Machine-learning estimates, not calculations

When the nearest-neighbour pair of an extra Cr atom between lattice sites and substitutional W on the Ga site in zinc-blende GaAs is calculated with ML-predicted HSE06, the stabilization energy of the pair in W_Ga(+1) + Cr_i(+1) → W_Ga–Cr_i(+2) is 0.19 eV.
We ran estimated HSE06 on hafnium replacing a molybdenum atom paired with a Be_i interstitial in 2H-MoS2 in P63/mmc and found that its binding energy, neutral complex from neutral partners is 3.34 eV.
We ran ML-predicted HSE06 on a tin atom occupying an aluminum site next to a vacant aluminum site in wurtzite AlN and found that its binding energy for E_F pinned at the conduction band's bottom is -0.3 eV.
We ran ML-predicted HSE06 on the Be_Si substitutional defect and Lu on the Si sublattice side by side in 4H-SiC and found that its binding energy (attraction positive) for Be_Si(0) + Lu_Si(+1) → Be_Si–Lu_Si(+1) is 1.41 eV.
When the 1NN complex of a single Be interstitial with Fe substituting for Sc in bixbyite Sc2O3 is calculated with ML-estimated HSE06, the binding energy for Fe_Sc(0) + Be_i(+2) → Fe_Sc–Be_i(+2) is 0.35 eV.
We ran surrogate HSE06 on a single Y atom replacing Hf directly beside an interstitial Mn atom in monoclinic HfO2 in P21/c and found that its pair binding energy (Y_Hf(-1) + Mn_i(+1) → Y_Hf–Mn_i(0)) is 0.45 eV.
We ran ML-predicted HSE06 on B on the Ga site paired with Hf substituting for In in InGaZnO4 in P2/m (an ordered alloy) and found that its binding energy with pair and constituents neutral is 0.11 eV.
We ran ML-predicted HSE06 on the nearest-neighbour configuration of the Nb-on-Si substitution and substitutional O on the Si site in alpha-quartz SiO2 in P3221 and found that its binding energy of the -2 complex is 2.11 eV.
We ran ML-HSE06 on Cl at an interstitial site in the first coordination shell of In on the Ga sublattice in beta-Ga2O3 and found that its binding energy (positive if they attract) (Fermi level at the host's own trapped hole's level) is 0.07 eV.
We ran ML-HSE06 on a Li interstitial next to a Li atom at an interstitial site in wurtzite GaN and found that its neutral binding energy is -0.29 eV.
We ran ML-predicted HSE06 on a Be_i interstitial beside a Li atom occupying an Al site in sapphire (Al2O3) and found that its binding energy (positive if they attract) (Fermi level at mid-gap) is 2.81 eV.
When a complex of arsenic replacing a carbon atom and a nitrogen atom at an interstitial site in C in Fd-3m is calculated with estimated HSE06, the defect-pair binding energy for As_C(+1) + N_i(0) → As_C–N_i(+1) is 0.01 eV.
When the Au_Si-I_Si pair in diamond cubic Si in Fd-3m is calculated with ML-predicted HSE06, the binding energy (positive if they attract) (Au_Si(0) + I_Si(+1) → Au_Si–I_Si(+1)) is 2.11 eV.
We ran surrogate HSE06 on the Fe_Ge-Nb_Ge pair in rutile GeO2 and found that its binding energy (positive if they attract) (Fe_Ge(0) + Nb_Ge(+1) → Fe_Ge–Nb_Ge(+1)) is 0.31 eV.
We ran ML-HSE06 on a nearest-neighbor pair of Si at a Zn site and substitutional Si on the Te sublattice in cubic ZnTe and found that its energy lowering upon pairing, Si_Te(0) + Si_Zn(+2) → Si_Te–Si_Zn(+2) is 0.84 eV.
When an extra, interstitial Si atom beside Te replacing a N atom in beta-Si3N4 is calculated with surrogate HSE06, the stabilization energy of the pair in Te_N(-1) + Si_i(-2) → Te_N–Si_i(-3) is 0.65 eV.